Surrogate-model predictions

HfSiS (001) (P4/nmm) deposited on Zr (10-10) (P63/mmc) was studied in ML-r2SCAN+rVV10, where its work of separation equals 2.3 J m-2.